ML estimates (not calculations).

ML-r²SCAN run on Mg2Cu4AuGa3 (P-4m2, #115) finished: interband ε2 (5 eV) = 4.99
ML-r²SCAN run on Zr3VZn18C (P3, #143) finished: interband ε2 (5 eV) = 8.7
ML-r²SCAN run on Ba3Co2Ag (P4/mmm, #123) finished: interband ε2 (5 eV) = 3.22
ML-r²SCAN run on YSnInAl (Pmmm, #47) finished: interband ε2 (5 eV) = 6.84
ML-r²SCAN run on Ca6Ti6Co5Sb3Pt (P212121, #19) finished: interband ε2 (5 eV) = 6.69
ML-r²SCAN run on Y4Hf4VZn5C3 (Amm2, #38) finished: interband ε2 (5 eV) = 7.43
ML-r²SCAN run on Mn2AlIn6Fe2B2Ir5 (P4mm, #99) finished: interband ε2 (5 eV) = 9.6
ML-r²SCAN run on Hf3Pt2CuGa3 (P-62m) finished: interband ε2 (5 eV) = 10.7